At the ML-r2SCAN level, S1 Se3 Y4 [I4/mmm, #139] shows a lowest plasmon of 2.4 eV.
According to ML-r2SCAN, Ba2Pt4BiSb3 [P-4m2] has a lowest plasmon of 12.0 eV.
At the ML-r2SCAN level, Ru3 Sc2 Zn1 [P$\bar{3}$m1, #164] shows a lowest plasmon of 12.5 eV.
According to ML-r2SCAN, Ga1 Mg4 Ni1 [C2/m, #12] has a lowest plasmon of 12.4 eV.